Surrogate-model predictions

At the ML-predicted r2SCAN+rVV10 level, I4/mcm Hf2Si(101) on P63/mcm Y5Ge3(10-10) shows a work of separation of 3.03 J/m^2.
According to ML-predicted r2SCAN+rVV10, cubic TiW(111) [bcc (111)]/tetragonal CrO₂(101) has a work of separation of 5.19 J/m^2.
At the ML-predicted r2SCAN+rVV10 level, W(100) [Pm3̄n]/InSe(0001) [P6̄m2] (remark: this method failed a lab check: work of separation) shows a work of separation of 1.96 J/m^2.
At the ML-predicted r2SCAN+rVV10 level, the La(001)/Sr-terminated orthorhombic perovskite-type SrZrO₃(101) interface (remark: this method failed a lab check: a work of adhesion's change between two substrates) shows a work of separation of 1.04 J/m^2.